Approximate values from a learned model for materials that may not exist (not calculations)

We ran ML-r2SCAN on N2 S2 Sn1 Y6 (C2/m, No. 12) and found that its density is 5.19 g/cm³.